Properties predicted by machine learning for known or invented materials:

amorphous Pb0.45Ti0.29Al0.26O1.42 was studied in ML-DFT (r2SCAN) (remark: a learned potential made the glass), where its static dielectric constant equals 18.8.
amorphous S0.68H0.32 (ρ = 1.873 g/cm³) was studied in ML-DFT (r2SCAN) (remark: a learned potential made the glass), where its static dielectric constant equals 5.54.
amorphous In0.12Si0.44Te0.44 was studied in ML-DFT (r2SCAN) (remark: a learned potential made the glass), where its static dielectric constant equals 15.5.
Within ML-DFT (r2SCAN), amorphous Hf58B42 oxynitride with 35% N (remark: a learned potential made the glass) is found to have a static dielectric constant of 15.4.
Within ML-DFT (r2SCAN), amorphous B0.46Al0.21Ge0.19Si0.14O1.665 (remark: a learned potential made the glass) is found to have a static dielectric constant of 4.67.
amorphous Si38B38Al24 oxynitride with 40% N was studied in ML-DFT (r2SCAN) (remark: a learned potential made the glass), where its static dielectric constant equals 5.97.
Within ML-DFT (r2SCAN), amorphous AlTaTiOxNy (Al:Ta:Ti = 55:32:13, O:N = 50:50) (remark: a learned potential made the glass) is found to have a static dielectric constant of 17.1.
amorphous Zr0.56Ta0.28Si0.16O2.14 was studied in ML-DFT (r2SCAN) (remark: a learned potential made the glass), where its static dielectric constant equals 17.8.
amorphous Al0.53Si0.34Zr0.13O1.735 was studied in ML-DFT (r2SCAN) (remark: a learned potential made the glass), where its static dielectric constant equals 7.9.
Within ML-DFT (r2SCAN), amorphous Ta0.62W0.38O2.69 (remark: a learned potential made the glass) is found to have a static dielectric constant of 15.9.
amorphous Nb56B32Si12 oxide was studied in ML-DFT (r2SCAN) (remark: a learned potential made the glass), where its static dielectric constant equals 12.5.
Within ML-DFT (r2SCAN), amorphous Si0.91N0.09 (ρ = 2.439 g/cm³) (remark: a learned potential made the glass) is found to have a static dielectric constant of 17.4.
amorphous Ge0.73Ti0.27O2 was studied in ML-DFT (r2SCAN) (remark: a learned potential made the glass), where its static dielectric constant equals 8.0.
amorphous Te48La30Zr22 oxide was studied in ML-DFT (r2SCAN) (remark: a learned potential made the glass), where its static dielectric constant equals 18.5.
amorphous Nb0.59Ti0.25W0.16O2.455 was studied in ML-DFT (r2SCAN) (remark: a learned potential made the glass), where its static dielectric constant equals 21.9.
amorphous Ba0.68Ca0.32O was studied in ML-DFT (r2SCAN) (remark: a learned potential made the glass), where its static dielectric constant equals 17.0.
Within ML-DFT (r2SCAN), amorphous P0.56Hf0.2Nb0.19Sc0.05O2.35 (remark: a learned potential made the glass) is found to have a static dielectric constant of 9.2.
amorphous Zr0.75Ta0.25O2.125 was studied in ML-DFT (r2SCAN) (remark: a learned potential made the glass), where its static dielectric constant equals 23.0.
Within ML-DFT (r2SCAN), amorphous Sb34Hf13Se53 (remark: a learned potential made the glass) is found to have a static dielectric constant of 25.9.
amorphous Ta0.81Sr0.19O2.215 was studied in ML-DFT (r2SCAN) (remark: a learned potential made the glass), where its static dielectric constant equals 17.5.
amorphous Mg0.61Sr0.28Ge0.11O1.11 was studied in ML-DFT (r2SCAN) (remark: a learned potential made the glass), where its static dielectric constant equals 11.2.
amorphous TiYBiOxNy (Ti:Y:Bi = 57:34:9, O:N = 50:50) was studied in ML-DFT (r2SCAN) (remark: a learned potential made the glass), where its static dielectric constant equals 29.0.
Within ML-DFT (r2SCAN), amorphous Nb54Si33Ti13 oxide (remark: a learned potential made the glass) is found to have a static dielectric constant of 13.6.
amorphous In46Pt33Nb21 oxide was studied in ML-DFT (r2SCAN) (remark: a learned potential made the glass), where its static dielectric constant equals 17.4.